melt-quenched amorphous cobalt-nickel-boron (51 at.% Co, 19 at.% Ni and 30 at.% B) by ML-r²SCAN (remark: a learned potential made the glass; the modulus is about 15% above a fully relaxed glass's) -> Young's modulus of elasticity 185 GPa
glassy (Mg0.75Zn0.25)O by ML-r2SCAN+rVV10 (remark: a learned potential made the glass) -> Young's modulus of elasticity 114 GPa
amorphous Hf74Si17Al9 oxynitride with 50% N by ML-r2SCAN+rVV10 (remark: a learned potential made the glass) -> Young's modulus of elasticity 163 GPa
amorphous Si87Pt13 oxynitride with 10% N by ML-r2SCAN+rVV10 (remark: a learned potential made the glass) -> Young's modulus of elasticity 79 GPa
glassy Sn-Al-Hf-O (cation ratio Sn:Al:Hf = 62:29:9) by ML-r2SCAN+rVV10 (remark: a learned potential made the glass) -> Young's modulus of elasticity 143 GPa
glassy Si0.5N0.5:H (40 at.% H, 1.821 g/cm3) by ML-r2SCAN+rVV10 (remark: a learned potential made the glass) -> Young's modulus of elasticity 56 GPa
melt-quenched amorphous iron-zirconium-silicon (45 at.% Fe, 21 at.% Zr and 34 at.% Si) by ML-r²SCAN (remark: a learned potential made the glass; the modulus is about 15% above a fully relaxed glass's) -> Young's modulus of elasticity 148 GPa
amorphous Ni37Li36La21Al6 oxide by ML-r2SCAN+rVV10 (remark: a learned potential made the glass) -> Young's modulus of elasticity 80 GPa
melt-quenched amorphous iron-nickel-boron (72 at.% Fe, 11 at.% Ni and 17 at.% B) by ML-r²SCAN (remark: a learned potential made the glass; the modulus is about 15% above a fully relaxed glass's) -> Young's modulus of elasticity 164 GPa
glassy titanium-cobalt-silicon (31 at.% Ti, 11 at.% Co and 58 at.% Si) by ML-r²SCAN (remark: a learned potential made the glass; the modulus is about 15% above a fully relaxed glass's) -> Young's modulus of elasticity 154 GPa
glassy Ge-Ta-Si-O (cation ratio Ge:Ta:Si = 62:21:17) by ML-r2SCAN+rVV10 (remark: a learned potential made the glass) -> Young's modulus of elasticity 57 GPa
amorphous Mg59Zr31Y10 oxide by ML-r2SCAN+rVV10 (remark: a learned potential made the glass) -> Young's modulus of elasticity 129 GPa